Machine-learning estimates, not calculations

{"formula": "monoclinic hafnium oxide", "sg": "P21/c", "case": "pair made of interstitial Cu and C substituting for Hf", "xc": "ML-predicted HSE06", "remark": "shallow levels aren't counted", "(+2/+3) charge transition level above the VBM [eV]": 0.62}
{"formula": "HfZrO4", "sg": "Pc", "case": "As on O's site next to Cu on Hf's site, an ordered alloy", "xc": "surrogate HSE06", "remark": "shallow levels aren't counted", "(-4/-3) charge transition level above the VBM [eV]": 3.55}
{"formula": "4H-silicon carbide", "sg": "P63mc", "case": "pair made of a vacant C site and a Si-on-C antisite", "xc": "ML-HSE06", "remark": "shallow levels aren't counted", "(-1/0) charge transition level above the VBM [eV]": 2.55}
{"formula": "zinc-blende gallium arsenide", "case": "pair made of a vacant As site and Nb substituting for Ga", "xc": "ML-estimated HSE06", "remark": "shallow levels aren't counted", "(-1/0) charge transition level above the VBM [eV]": 0.86}
{"formula": "wurtzite AlN", "sg": "P63mc", "case": "O on N's site next to interstitial vanadium (V, which isn't a vacancy)", "xc": "ML-HSE06", "remark": "shallow levels aren't counted", "(0/+1) charge transition level above the VBM [eV]": 4.33}
{"formula": "monoclinic ZrO2", "sg": "P21/c", "case": "F on O's site next to S on O's site", "xc": "ML-estimated HSE06", "remark": "shallow levels aren't counted", "(+5/+7) charge transition level above the VBM [eV]": 0.85}
{"formula": "cubic cadmium telluride", "case": "pair made of interstitial C and As substituting for Te", "xc": "ML-predicted HSE06", "remark": "shallow levels aren't counted", "(-1/+1) charge transition level above the VBM [eV]": 0.99}
{"formula": "InGaZnO4", "sg": "P2/m", "case": "Ba on Zn's site next to Ge on Ga's site, an ordered alloy", "xc": "ML-predicted HSE06", "remark": "shallow levels aren't counted", "(+1/+2) charge transition level above the VBM [eV]": 0.24}
{"formula": "α-quartz silica", "case": "pair made of Re substituting for Si and C substituting for O", "xc": "estimated HSE06", "remark": "shallow levels aren't counted", "(+1/+2) charge transition level above the VBM [eV]": 1.18}
{"formula": "alpha-alumina", "case": "pair made of an O-on-Al antisite and Ge substituting for Al", "xc": "ML-estimated HSE06", "remark": "shallow levels aren't counted", "(-1/0) charge transition level above the VBM [eV]": 4.53}
{"formula": "wurtzite gallium nitride", "sg": "P63mc", "case": "pair made of a Ga self-interstitial and Re substituting for Ga", "xc": "ML-HSE06", "remark": "shallow levels aren't counted", "(-1/0) charge transition level above the VBM [eV]": 3.09}
{"formula": "hafnon (hafnium silicate)", "case": "pair made of Te substituting for O and La substituting for Hf", "xc": "surrogate HSE06", "remark": "shallow levels aren't counted", "(0/+1) charge transition level above the VBM [eV]": 2.21}